Neural-network predictions:

WNi$_3$Cu$_6$ (space group No. 174), nickel vacancy (V$_{\mathrm{Ni}}$) diffusion, path: the easiest / ML-r2SCAN on a learned potential's paths / migration energy: 1.18 eV